Machine-learning estimates, not calculations

| Formula | Theory | Remark | Work of interfacial separation [J/m2] |
|---|---|---|---|
| C2/m tantalum diantimonide (20$\bar{1}$)/P4$_3$2$_1$2 zinc diphosphide (001) junction | estimated r²SCAN+rVV10 | this method failed a lab check: work of separation | 0.6 |
| Pm$\bar{3}$m ruthenium aluminide (100)/P$\bar{3}$m1 SrMg$_2$Bi$_2$ (0001) junction | estimated r²SCAN+rVV10 | this method failed a lab check: work of separation | 2.9 |